Machine-learning estimates, not calculations

Calculations on Cu(111) on Sc-ended ScB2(11−21) (aluminium diboride structure) with surrogate r2SCAN+rVV10 (remark: this method has passed no lab check, and failed one on pairs that react) yield an interface separation energy of 2.43 J/m2.

With surrogate r2SCAN+rVV10, we obtain for Ir(111) on YPO4(100) (zircon structure) (remark: this method failed a lab check: a work of adhesion's change between two substrates) an interface separation energy of 0.84 J/m2.

Calculations on a film of Sr$_{2}$ZnN$_{2}$(001) on CuSbS$_{2}$(001) with surrogate r2SCAN+rVV10 yield a work of separation per unit area of 0.99 J/m2.

Calculations on I41md NbP(001) on P63/mmc Re(0001) with surrogate r2SCAN+rVV10 yield a work of separation per unit area of 4.94 J/m2.

With surrogate r2SCAN+rVV10, we obtain for a film of Pd(111) on BaCu$_{2}$O$_{2}$(112) (remark: this method failed a lab check: work of separation) a work of separation per unit area of 1.59 J/m2.

With surrogate r2SCAN+rVV10, we obtain for a film of YbIn(111) on K(110) a work of separation per unit area of 1.01 J/m2.

Calculations on a film of Hf$_{2}$Te(001) on Tl$_{2}$O(0001) with surrogate r2SCAN+rVV10 (remark: this method failed a lab check: work of separation) yield a work of separation per unit area of 0.61 J/m2.

Calculations on P63/mmc Cd(0001) on Pm-3m Ti3AlC(100) with surrogate r2SCAN+rVV10 yield a work of separation per unit area of 1.8 J/m2.

Calculations on a film of HoHg(100) on MgGeO$_{3}$(110) with surrogate r2SCAN+rVV10 (remark: this method failed a lab check: work of separation) yield a work of separation per unit area of 2.37 J/m2.

Calculations on a film of MoP(10$\bar{1}$0) on SrTiO$_{3}$(100) with surrogate r2SCAN+rVV10 (remark: this method failed a lab check: work of separation) yield a work of separation per unit area of 1.12 J/m2.

With surrogate r2SCAN+rVV10, we obtain for a film of PdTe$_{2}$(0001) on Ag$_{3}$Sn(100) a work of separation per unit area of 1.01 J/m2.

Calculations on a film of NbSe$_{2}$(0001) on t-HfO$_{2}$(001) with surrogate r2SCAN+rVV10 (remark: this method failed a lab check: work of separation) yield a work of separation per unit area of 0.33 J/m2.

Calculations on Ru(0001) on Nb2C(01−12) (anti-CdI2 structure) with surrogate r2SCAN+rVV10 (remark: this method has passed no lab check, and failed one on pairs that react) yield an interface separation energy of 4.32 J/m2.

Calculations on a film of MoB$_{2}$(01$\bar{1}$2) on Ag$_{3}$Sn(001) with surrogate r2SCAN+rVV10 yield a work of separation per unit area of 2.33 J/m2.

Calculations on Ag2BaSnSe4(010) (I222) covered by MgI2(0001) (P-3m1) with surrogate r2SCAN+rVV10 yield a work of separation per unit area of 0.19 J/m2.

Calculations on a film of PdCu$_{3}$(100) on Ca$_{3}$VN$_{3}$(100) with surrogate r2SCAN+rVV10 (remark: this method failed a lab check: work of separation) yield a work of separation per unit area of 1.31 J/m2.

With surrogate r2SCAN+rVV10, we obtain for Pm-3m TiRu(111) on Fd-3m MgCu2(111) a work of separation per unit area of 3.6 J/m2.

Calculations on a film of YB$_{2}$(10$\bar{1}$1) on Ta$_{4}$N$_{5}$(001) with surrogate r2SCAN+rVV10 yield a work of separation per unit area of 2.63 J/m2.

With surrogate r2SCAN+rVV10, we obtain for a film of Pt(110) on Ti$_{2}$N(110) a work of separation per unit area of 6.75 J/m2.

Calculations on a film of IrF$_{3}$(10$\bar{1}$1) on CdO(100) with surrogate r2SCAN+rVV10 yield a work of separation per unit area of 1.28 J/m2.

Calculations on a film of ThIr$_{5}$(10$\bar{1}$0) on Sr$_{2}$ZnN$_{2}$(001) with surrogate r2SCAN+rVV10 (remark: this method failed a lab check: work of separation) yield a work of separation per unit area of 1.79 J/m2.

Calculations on a film of MoGe$_{2}$(001) on monoclinic Ga$_{2}$O$_{3}$(100) with surrogate r2SCAN+rVV10 (remark: this method failed a lab check: work of separation) yield a work of separation per unit area of 0.99 J/m2.

Calculations on a film of MnPt(101) on YB$_{2}$(11$\bar{2}$0) with surrogate r2SCAN+rVV10 yield a work of separation per unit area of 3.03 J/m2.

Calculations on P6/mmm ScB2(11-20) on P6/mmm MgB2(10-10) with surrogate r2SCAN+rVV10 yield a work of separation per unit area of 4.43 J/m2.

Calculations on a film of Bi$_{2}$GeTe$_{4}$(0001) on RbSmO$_{2}$(0001) with surrogate r2SCAN+rVV10 yield a work of separation per unit area of 0.31 J/m2.

Calculations on a film of Ti(0001) on Sr(10$\bar{1}$1) with surrogate r2SCAN+rVV10 yield a work of separation per unit area of 1.81 J/m2.

With surrogate r2SCAN+rVV10, we obtain for a film of Ti$_{8}$Se$_{3}$(001) on CuGaSe$_{2}$(110) (remark: this method failed a lab check: work of separation) a work of separation per unit area of 2.01 J/m2.

Calculations on a film of NbRh$_{3}$(110) on CoAl$_{2}$O$_{4}$(110) with surrogate r2SCAN+rVV10 (remark: this method failed a lab check: work of separation) yield a work of separation per unit area of 2.42 J/m2.

With surrogate r2SCAN+rVV10, we obtain for Fdd2 Y3Ge5(010) on R3c Ag3AsSe3(11-20) (remark: this method failed a lab check: work of separation) a work of separation per unit area of 1.38 J/m2.

With surrogate r2SCAN+rVV10, we obtain for Fm-3m YP(100) on P-3m1 ZrTe2(0001) a work of separation per unit area of 0.51 J/m2.

With surrogate r2SCAN+rVV10, we obtain for a film of NdHg(100) on V$_{2}$GaC(0001) a work of separation per unit area of 3.06 J/m2.

Calculations on Pm-3m HoHg(110) on Fd-3m HfMo2(100) with surrogate r2SCAN+rVV10 yield a work of separation per unit area of 3.2 J/m2.